Surrogate-model predictions for materials that may not exist

At the ML model of a learned potential level, amorphous Si$_{33.9}$Sc$_{3.8}$O$_{39.9}$N$_{22.4}$ shows a ρ of 2.69 g/cm^3.

At the ML model of a learned potential level, amorphous (Al$_{0.62}$La$_{0.38}$)$_2$O$_3$ shows a ρ of 4.43 g/cm^3.

According to an ML model of a learned potential, amorphous Ge-Se-Ga-Te (21 at.% Se, 15 at.% Ga and 8 at.% Te, balance Ge) has a ρ of 4.88 g/cm^3.

At the ML model of a learned potential level, amorphous lanthanum silicon yttrium oxide (La$_{0.72}$Si$_{0.25}$Y$_{0.03}$O$_{1.625}$) shows a ρ of 5.43 g/cm^3.

According to an ML model of a learned potential, amorphous Si$_{33}$Mg$_{2.2}$La$_{1.9}$O$_{46.5}$N$_{16.4}$ has a ρ of 2.76 g/cm^3.

At the ML model of a learned potential level, amorphous As92Ta8 oxide shows a ρ of 3.90 g/cm^3.

At the ML model of a learned potential level, amorphous Ta47Al46Se7 oxide shows a ρ of 5.28 g/cm^3.

At the ML model of a learned potential level, amorphous Si$_{21.7}$Sc$_{15.1}$O$_{57.5}$N$_{5.7}$ shows a ρ of 2.89 g/cm^3.

At the ML model of a learned potential level, amorphous Si$_{27.2}$Al$_{4.2}$La$_{2.8}$Y$_{1.1}$O$_{60.8}$N$_{3.9}$ shows a ρ of 2.75 g/cm^3.

According to an ML model of a learned potential, amorphous As46Si16S38 has a ρ of 2.93 g/cm^3.

According to an ML model of a learned potential, amorphous silicon tantalum aluminum oxide (Si$_{0.4}$Ta$_{0.38}$Al$_{0.22}$O$_{2.08}$) has a ρ of 4.17 g/cm^3.

At the ML model of a learned potential level, amorphous aluminum silicon titanium oxide (Al$_{0.64}$Si$_{0.31}$Ti$_{0.05}$O$_{1.68}$) shows a ρ of 2.68 g/cm^3.

According to an ML model of a learned potential, amorphous Si$_{29.5}$Y$_{6.6}$Sc$_{2.7}$O$_{38}$N$_{23.3}$ has a ρ of 3.20 g/cm^3.

According to an ML model of a learned potential, amorphous Te-La-S-As-Si (15 at.% La, 14 at.% S, 7 at.% As and 6 at.% Si, balance Te) has a ρ of 5.13 g/cm^3.

According to an ML model of a learned potential, amorphous Ti$_{24.8}$Si$_{10}$Al$_{2.2}$O$_{43.5}$N$_{19.5}$ has a ρ of 3.87 g/cm^3.

According to an ML model of a learned potential, amorphous Ga-Ta-O (cation ratio Ga:Ta = 96:4) has a ρ of 4.47 g/cm^3.